These calculated values have been blurred a little, so none is exact

4H-carborundum (space group P6₃mc), oxygen substitutional on carbon paired with a titanium substitutional on silicon (OC–TiSi) | approximate hybrid DFT (HSE06) | (+2/+1) level relative to the valence band maximum: 1.56 eV